Estimates from a network trained on simulations for materials that may not exist (not first-principles results).

Calculations on AlPt3 [Cmm2, orthorhombic] with ML-r²SCAN yield a real relative permittivity (n² − k²) at 633 nm of -1.5. Calculations on K5CuO2Se [P4mm, tetragonal] with ML-r²SCAN+rVV10 shifted to the HSE06 gap yield a direct optical absorption onset E_onset at 1 μm⁻¹ of 3.17 eV. Calculations on La2HfN [Cccm] with ML-r²SCAN+rVV10 yield an ε″ (interband, 0.75 eV) of 40.8. With ML-r²SCAN+U and HSE06, we obtain for Ir3CrO6 [Pc, monoclinic] an elastic constant C33 of 443 GPa. With ML-r²SCAN, we obtain for Ca2CuTe2F2 [C2/m] an unscreened Drude plasma energy of 2.50 eV. Calculations on CuSn2O5 [C2/c, monoclinic] (at 300 kelvin) with ML-r²SCAN yield an isochoric volumetric heat capacity of 2.72 MJ/(m³ K). Calculations on KGdTa2O7 [P4/mmm] with ML-r²SCAN+U yield an energy offset ΔE to the next same-spin valence band of 0.019 eV. With ML-r²SCAN, we obtain for VFe4Eu5 [P4/nmm] a TD of 183 K.